Estimates, from a fitted model

For each compound: ML-estimated nanoindentation hardness [GPa]; ML-estimated Debye temperature Θ_D [kelvin]; ML-estimated shear modulus [GPa]; ML-estimated thermal conductivity k [W/(m K)]; ML-estimated modulus of compression [GPa]
AsNiIr: 2.9, 298, 65, 11.7, 200
HoCrGe (space group Pnma, orthorhombic): 4.9, 297, 53, 3.70, 90
Ta₀.₈₂W₀.₁₈C (space group Fm-3m, cubic): 16, 577, 210, 30.9, 350
Sb0.96Ge0.04: 1.1, 201, 21, 6.2, 40
CuMn2S3: 2.1, 276, 23, 2.83, 65
CaAu₂GeN₂S₂: 2.9, 213, 22, 2.89, 52
CaCo₂Bi₂: 2.6, 175, 24, 10.6, 57
Hf5Al3: 7.4, 293, 69, 10.1, 120
Fe0.26Cr1.74O3: 17, 647, 100, 9.3, 220
Al₅MnCuFeCoPd: 5.9, 434, 71, 12.9, 140
C₂MoNd₂: 7.6, 332, 60, 6.7, 130
Fe₃N₄: 6.7, 497, 63, 14.3, 150
Al₀.₄In₀.₆CoCrFeNi: 3.6, 350, 63, 12.1, 150
As₀.₀₉₄N₀.₈₄₆W (space group Pm-3m, cubic): 20, 413, 150, 16.4, 350
Fe2Pt3: 2.9, 299, 90, 50, 230
AlO₀.₀₁N₀.₉₉: 19, 964, 130, 147, 210
Pr₄GaPb₃: 2.2, 191, 30, 5.2, 55
Rh₇Si₃: 8, 375, 90, 11.5, 230
Cr₀.₉Co₀.₁: 6.1, 556, 110, 10.6, 190
SbS: 1.0, 202, 16, 1.44, 27
Nb₂SnOs: 7.0, 313, 90, 23.0, 210
CuSiTeS₄: 2.3, 244, 16, 1.21, 27
Co₃O₂₈ (space group P1, triclinic): 2.2, 254, 10, 2.48, 12
Zn(NiNb)₂: 9, 359, 72, 15.0, 190